{"compound": "pyrite-type PtAs2(100)/cubic SnTe(100) interface", "method": "ML-r²SCAN+rVV10 with HSE06 band edges", "valence band lineup (PtAs2 measured from SnTe) [eV]": -0.7}
{"compound": "cubic NaF(100)/monoclinic ZrS3(001) interface", "method": "ML-r²SCAN+rVV10 with HSE06 band edges", "valence band lineup (NaF measured from ZrS3) [eV]": -1.9}
{"compound": "C2/c SnNb2O6(100) on P21/m PbTi3O7(001)", "method": "ML-r²SCAN+rVV10 with HSE06 band edges", "valence band lineup (SnNb2O6 measured from PbTi3O7) [eV]": 1.0}
{"compound": "trigonal MgCl2(0001)/cubic HfO2(110) interface", "method": "ML-r²SCAN+rVV10 with HSE06 band edges", "valence band lineup (MgCl2 measured from HfO2) [eV]": -2.9}
{"compound": "cubic MgSe(100)/monoclinic PbTi3O7(001) interface", "method": "ML-r²SCAN+rVV10 with HSE06 band edges", "valence band lineup (MgSe measured from PbTi3O7) [eV]": 1.4}
{"compound": "I-43d Bi4Si3O12(110) on Fm-3m Xe(111)", "method": "ML-r²SCAN+rVV10 with HSE06 band edges", "valence band lineup (Bi4Si3O12 measured from Xe) [eV]": 0.7}
{"compound": "rhombohedral CaPdF6(01-12)/trigonal MgO2H2(0001) interface", "method": "ML-r²SCAN+rVV10 with HSE06 band edges", "valence band lineup (CaPdF6 measured from MgO2H2) [eV]": -2.9}
{"compound": "C2/m As2Te3(100) on F-43m BAs(110)", "method": "ML-r²SCAN+rVV10 with HSE06 band edges", "valence band lineup (As2Te3 measured from BAs) [eV]": 0.0}
{"compound": "rhombohedral Sb2Te3(0001)/rhombohedral BaTiO3(11-20) interface", "method": "ML-r²SCAN+rVV10 with HSE06 band edges", "valence band lineup (Sb2Te3 measured from BaTiO3) [eV]": 2.2}
{"compound": "cubic C(100)/defect chalcopyrite ZnIn2Te4(100) interface", "method": "ML-r²SCAN+rVV10 with HSE06 band edges", "valence band lineup (C measured from ZnIn2Te4) [eV]": -1.0}
{"compound": "orthorhombic CaCl2(010)/tetragonal MgF2(101) interface", "method": "ML-r²SCAN+rVV10 with HSE06 band edges", "valence band lineup (CaCl2 measured from MgF2) [eV]": 2.7}
{"compound": "TiO2(112) (I4_1/amd)/half-Heusler TaRuSb(100) interface", "method": "ML-r²SCAN+rVV10 with HSE06 band edges", "valence band lineup (TiO2 measured from TaRuSb) [eV]": -2.9}
{"compound": "rhombohedral RbTbSe2(0001)/orthorhombic Ag2GeS3(010) interface", "method": "ML-r²SCAN+rVV10 with HSE06 band edges", "remark": "4f levels left out", "valence band lineup (RbTbSe2 measured from Ag2GeS3) [eV]": 1.5}
{"compound": "orthorhombic Sr2In2O5(100)/cubic AlP(110) interface", "method": "ML-r²SCAN+rVV10 with HSE06 band edges", "valence band lineup (Sr2In2O5 measured from AlP) [eV]": -0.2}
{"compound": "low-BaSi2O5(100)/rhombohedral AgScO2(01-12) interface, lattice match 2", "method": "ML-r²SCAN+rVV10 with HSE06 band edges", "valence band lineup (BaSi2O5 measured from AgScO2) [eV]": -1.6}
{"compound": "Cc Cu2GeSe3(010) on I41/amd CaCrO4(100)", "method": "ML-r²SCAN+rVV10 with HSE06 band edges", "valence band lineup (Cu2GeSe3 measured from CaCrO4) [eV]": 3.1}
{"compound": "F-43m ZnS(110) on R-3m BaSiF6(10-10)", "method": "ML-r²SCAN+rVV10 with HSE06 band edges", "valence band lineup (ZnS measured from BaSiF6) [eV]": 4.4}
{"compound": "enargite-type Cu3PSe4(010)/Tl2TeCl6(111) (Fm-3m) interface", "method": "ML-r²SCAN+rVV10 with HSE06 band edges", "valence band lineup (Cu3PSe4 measured from Tl2TeCl6) [eV]": 2.0}
{"compound": "orthorhombic YF3(010)/cubic antiperovskite Sr3BiN(110) interface", "method": "ML-r²SCAN+rVV10 with HSE06 band edges", "valence band lineup (YF3 measured from Sr3BiN) [eV]": -7.2}
{"compound": "NaCl-type NaI(100)/tetragonal LaOBr(001) interface, lattice match 2", "method": "ML-r²SCAN+rVV10 with HSE06 band edges", "valence band lineup (NaI measured from LaOBr) [eV]": 1.6}
{"compound": "NaCl-type KI(100)/cubic InAs(110) interface", "method": "ML-r²SCAN+rVV10 with HSE06 band edges", "valence band lineup (KI measured from InAs) [eV]": -1.6}
{"compound": "Fd-3m La2Zr2O7(110) on P-4m2 AlInP2(100) [zincblende (110)]", "method": "ML-r²SCAN+rVV10 with HSE06 band edges", "valence band lineup (La2Zr2O7 measured from AlInP2) [eV]": -2.4}
{"compound": "C2/c SrAl4O7(001) on Fm-3m RbI(100)", "method": "ML-r²SCAN+rVV10 with HSE06 band edges", "valence band lineup (SrAl4O7 measured from RbI) [eV]": -0.7}
{"compound": "orthorhombic CsPbBr3(010)/orthorhombic CaSc2O4(100) interface", "method": "ML-r²SCAN+rVV10 with HSE06 band edges", "valence band lineup (CsPbBr3 measured from CaSc2O4) [eV]": 1.7}
{"compound": "t-HfO2(100)/rhombohedral Bi2Te3(0001) interface", "method": "ML-r²SCAN+rVV10 with HSE06 band edges", "valence band lineup (HfO2 measured from Bi2Te3) [eV]": -1.7}
{"compound": "trigonal Ge2Sb2Te5(0001)/rhombohedral LaAlO3(10-14) interface, lattice match 2", "method": "ML-r²SCAN+rVV10 with HSE06 band edges", "valence band lineup (Ge2Sb2Te5 measured from LaAlO3) [eV]": 2.8}
{"compound": "cubic GaP(110)/hexagonal MoTe2(0001) interface", "method": "ML-r²SCAN+rVV10 with HSE06 band edges", "valence band lineup (GaP measured from MoTe2) [eV]": -0.5}
{"compound": "cubic NaCl(100)/monoclinic La2SiO5(010) interface", "method": "ML-r²SCAN+rVV10 with HSE06 band edges", "valence band lineup (NaCl measured from La2SiO5) [eV]": -0.7}
{"compound": "R-3m NaTmS2(0001) on Fm-3m Na2Se(111)", "method": "ML-r²SCAN+rVV10 with HSE06 band edges", "remark": "4f levels left out", "valence band lineup (NaTmS2 measured from Na2Se) [eV]": -0.4}
{"compound": "hexagonal LiO(0001)/trigonal GeO2(10-10) interface", "method": "ML-r²SCAN+rVV10 with HSE06 band edges", "valence band lineup (LiO measured from GeO2) [eV]": 2.8}
{"compound": "cubic La2O3(110)/cubic CsPbCl3(110) interface", "method": "ML-r²SCAN+rVV10 with HSE06 band edges", "valence band lineup (La2O3 measured from CsPbCl3) [eV]": -1.8}
{"compound": "hexagonal Si3N4(11-20)/γ-Mg2GeO4(110) interface", "method": "ML-r²SCAN+rVV10 with HSE06 band edges", "valence band lineup (Si3N4 measured from Mg2GeO4) [eV]": 1.5}